# Properties predicted by machine learning for possibly hypothetical materials

compound, symmetry, system, theory, result
Te2SO7, "I41cd, no. 110", temperature: 300, ML-r²SCAN, mean lattice thermal conductivity with one isotope of each element at 300 K by the Boltzmann equation in r2SCAN 1.4 W/(m K)
Bi31OsO32Se16, P4mm, at 300 K, ML-r²SCAN, isotopically pure lattice thermal conductivity 1.3 W/(m K)
Tl4MoWSe8, "C2, no. 5", T/K = 300, ML-r2SCAN+rVV10, isotopically pure lattice thermal conductivity 0.31 W/(m K)
selenium(II) chloride (SeCl2), "Pnnm, no. 58", T/K = 300, ML-r2SCAN+U, isotopically pure lattice thermal conductivity 0.9 W/(m K)